# Learned estimates of DFT results for real and hypothetical materials (not first-principles results)

ML-r2SCAN meta-GGA predicts that BaPdCuSi2(116) surface [No. 119] has a surface energy per unit area of 0.82 J m⁻².
ML-r2SCAN+rVV10 predicts that Ge2SeI [No. 26] has an average LTC at 300 K excluding isotope scattering, from r2SCAN Boltzmann transport calculations of 1.32 W/(m·K).
ML-r2SCAN meta-GGA predicts that ordered YSc3Rh3Se0.75S0.25 [No. 63] has an estimated electronic band gap of 0.00 eV.
ML-r2SCAN meta-GGA gives amorphous SiO2/HfO2 with an oxide layer of Be (remark: a learned potential made the glass; this method failed a lab check; the HfO2 is largely crystalline) a V_t shift of 0.054 V.
ML-r2SCAN with HSE06's shift predicts that a-(Si0.74Ti0.26)O2 (remark: a learned potential made the glass; this method failed a lab check) has an estimated band gap energy by the Tauc method of 4.90 eV.
ML-HSE06 hybrid DFT predicts that NaYMgF6 [P3] has an estimated electronic band gap of 9.85 eV.
ML-r2SCAN+rVV10 predicts that ordered Zn3GeTe0.5S3.5 [No. 31] has a CBM effective mass of 0.51 m0.
ML-r2SCAN meta-GGA predicts that Cs2ZrSiTe4 [Pbcm] has an electronic contribution to the dielectric constant from r2SCAN of 7.76.
ML-r2SCAN+rVV10 predicts that bilayer InGeTe (remark: this method failed a lab check) has a W_sep of 0.253 J m⁻².
an ML model of a learned potential predicts that a-Si25.7Y10.5O56.7N7 has a mass density ρ_m of 3.22 g/cm³.
ML-r2SCAN+rVV10 predicts that cubic Si(111) on top of trigonal MgI2(0001) (remark: this method failed a lab check) has an ideal work of separation of 0.28 J m⁻².
ML-HSE06 on a learned potential's paths predicts that vacancy-mediated cadmium self-diffusion in ordered CdSe0.25S0.75 [No. 215] (ion charge: 2, path: the easiest) has an activation energy for migration of 0.90 eV.